Calculated results with some random noise added

1. HfZrO4 (space group Pc), F on O's site next to Ta on Hf's site, an ordered alloy: approximate HSE06 (remark: F_O–Ta_Hf(-6) may not be converged; some electrons of F_O–Ta_Hf(-6) may be the host's own) transition level above valence band (-2/-6) 5.83 eV
2. polar orthorhombic HfO2 (space group Pca21), substitutional Sr impurity at the Hf site adjacent to a substitutional N impurity at the O site: approximate HSE06 transition level above valence band (0/-1) 2.28 eV
3. theta-Al2O3 (space group C2/m), substitutional Mg impurity at the Al site adjacent to a substitutional Ga impurity at the Al site: approximate HSE06 transition level above valence band (0/-1) 0.63 eV